crystal & space group & functional & surface energy [J/m2] \\
\hline
(210)-oriented orthorhombic YSn$_{2}$Ge$_{4}$PO$_{14}$ surface & Pnma & ML-r2SCAN+rVV10 & 0.9 \\
(20$\bar{1}$)-oriented monoclinic Ti$_{3}$SnO$_{8}$ surface & C2 & ML-r²SCAN & 1.1 \\
(010)-oriented orthorhombic AlBr$_{3}$ surface & Fddd & ML-r²SCAN & 0.0 \\
(112)-oriented orthorhombic NbMn$_{2}$B$_{4}$ surface & Immm & ML-r²SCAN & 2.5 \\